Machine-learning estimates, not calculations

Within ML-r²SCAN, Pd_i diffusion in θ-Al2O3 (C2/m, No. 12) (1+ charge state) is found to have a migration barrier of 0.35 eV.

Mg migration by the interstitial mechanism in Y2O3 (Ia-3) (bixbyite, charge 0) was studied in estimated r²SCAN, where its migration barrier equals 1.12 eV.

Within ML-HSE06, interstitial Mn next to interstitial N in monoclinic HfO2 (P21/c) (remark: shallow levels aren't counted) is found to have a (5+/4+) CTL above the VBM of 1.09 eV.

A defect pair of a substitutional Sr impurity at the Hf site and a substitutional Si impurity at the Zr site (Sr_Hf–Si_Zr) in ordered Hf0.5Zr0.5O2 (Pc, No. 7) (an ordered alloy) was studied in surrogate HSE06 (remark: shallow levels aren't counted), where its (0/2−) CTL above the VBM equals 1.57 eV.

A defect pair of a substitutional Mo impurity at the Zn site and a substitutional Mo impurity at the Zn site (Mo_Zn–Mo_Zn) in zinc selenide (ZnSe) was studied in ML-HSE06, where its E_bind (EF at the CBM, > 0 is attractive) equals 0.34 eV.

A defect pair of a Li interstitial and a Cu interstitial (Li_i–Cu_i) in Si was studied in surrogate HSE06, where its E_bind ((Cu_i-Li_i)^•• formed from Cu_i^• + Li_i^•, > 0 is attractive) equals -0.23 eV.

Within ML-predicted r²SCAN, Cr migration by the interstitial mechanism in ZnO (P63mc) (wurtzite, charge +1) is found to have a migration barrier of 0.63 eV.

Within ML-estimated HSE06, a defect pair of a substitutional Ti impurity at the Zr site and a substitutional Ti impurity at the Zr site (Ti_Zr–Ti_Zr) in monoclinic ZrO2 (P21/c, No. 14) (remark: shallow levels aren't counted) is found to have a (+/0) CTL above the VBM of 0.45 eV.

A defect pair of a Mn interstitial and a substitutional Zn impurity at the Al site (Mn_i–Zn_Al) in aluminum nitride (AlN) was studied in ML-HSE06 (remark: shallow levels aren't counted), where its (0/−) CTL above the VBM equals 3.97 eV.

Within estimated HSE06, a defect pair of a N interstitial and a substitutional Zn impurity at the Ga site (N_i–Zn_Ga) in gallium arsenide (GaAs) is found to have an E_bind (EF at midgap, > 0 is attractive) of 0.26 eV.

Within surrogate HSE06, a defect pair of a substitutional Te impurity at the O site and a substitutional C impurity at the O site (Te_O–C_O) in quartz (SiO2) (P3221, No. 154) (remark: shallow levels aren't counted) is found to have a (+/0) CTL above the VBM of 3.04 eV.

A defect pair of interstitial Zn and a substitutional Mg impurity at the Zn site (Zn_i–Mg_Zn) in zinc telluride (ZnTe) was studied in estimated HSE06 (remark: shallow levels aren't counted), where its (2+/0) CTL above the VBM equals 1.33 eV.

Within ML-estimated HSE06, B on Ge's site next to Si on O's site in α-quartz GeO2 (P3121) (remark: shallow levels aren't counted) is found to have a (+/0) CTL below the CBM of 1.78 eV.

A defect pair of a substitutional Ge impurity at the Ga site and a substitutional Cu impurity at the Ga site (Ge_Ga–Cu_Ga) in gallium nitride (GaN) was studied in ML-estimated HSE06 (remark: shallow levels aren't counted), where its (+/0) CTL above the VBM equals 0.28 eV.

Within ML-r²SCAN, F_i diffusion in rocksalt TaC (Fm-3m, No. 225) is found to have a migration barrier of 1.43 eV.

A defect pair of a C interstitial and a substitutional Zr impurity at the Si site (C_i–Zr_Si) in Si2N2O (Cmc21, No. 36) was studied in surrogate HSE06, where its E_bind ((Zr_Si-C_i)^•• formed from Zr_Si^× + C_i^••, > 0 is attractive) equals 0.65 eV.

A defect pair of a Co interstitial and a Ga substitutional (Co_i–Ga_Ge) in Ge was studied in ML-estimated HSE06, where its E_bind (neutral pair from neutral constituents, > 0 is attractive) equals 1.17 eV.

Within surrogate HSE06, a defect pair of a substitutional Nb impurity at the C site and a substitutional Co impurity at the Si site (Nb_C–Co_Si) in 4H-SiC is found to have an E_bind ((Co_Si-Nb_C)′′ formed from Co_Si′′ + Nb_C^×, > 0 is attractive) of 1.5 eV.

A defect pair of a substitutional Mo impurity at the Ga site and a substitutional Be impurity at the Ga site (Mo_Ga–Be_Ga) in monoclinic Ga2O3 was studied in estimated HSE06, where its E_bind ((Be_Ga-Mo_Ga)^•• formed from Be_Ga′ + Mo_Ga^•••, > 0 is attractive) equals 1.4 eV.

Within ML-estimated HSE06, Ca on Al's site next to Zn on Al's site in rhombohedral LaAlO3 (R-3c) (remark: shallow levels aren't counted) is found to have a (0/−) CTL above the VBM of 0.86 eV.

Within ML-HSE06, a defect pair of a substitutional Sn impurity at the Si site and a substitutional As impurity at the N site (Sn_Si–As_N) in beta-Si3N4 (P63/m, No. 176) is found to have an E_bind (EF at the VBM, > 0 is attractive) of 0.76 eV.

Within estimated HSE06, a defect pair of a Li interstitial and interstitial C (Li_i–C_i) in cubic diamond (C) is found to have an E_bind (EF at the CBM, > 0 is attractive) of 5.09 eV.

A defect pair of a substitutional In impurity at the Sn site and a substitutional Cd impurity at the Sn site (In_Sn–Cd_Sn) in rutile SnO2 (P42/mnm, No. 136) was studied in ML-HSE06, where its E_bind (EF at the VBM, > 0 is attractive) equals 0.45 eV.

A vacancy of Si next to interstitial vanadium (V, which isn't a vacancy) in zinc-blende SiGe (F-43m) (an ordered alloy) was studied in ML-predicted HSE06, where its E_bind (neutral pair from neutral constituents, > 0 is attractive) equals 2.69 eV.